Values estimated by a neural network for real and hypothetical materials.

Task: estimate the ML-r2SCAN+rVV10 result for C7H4OPBr [#38].
Answer: hole mass 4.1 m_e

Q: What does ML-r2SCAN+rVV10 give for C13H22Cl2O2 [#2]?
A: The hole mass is 14.6 m_e.